Neural-network predictions for known or invented materials (not first-principles results)

We ran ML-r2SCAN meta-GGA on the (001) surface of Sr2SiO4 (I4/mmm) (from the bulk band edges) and found that its ionization energy is 3.51 eV. We ran ML-r2SCAN meta-GGA on crystalline V3WN4 on amorphous ZrO2 (remark: a learned potential made the glass; this method failed a lab check) and found that its effective work function is 3.78 eV. When Mg2 O16 Si1 Sr6 Ti3 (P4/nmm, No. 129) is calculated with ML-HSE06 hybrid DFT, the electronic permittivity is 3.96. We ran ML-r2SCAN+U+rVV10 on LiVIn2Br2O4 (P21) and found that its electron effective mass is 2.37 electron masses.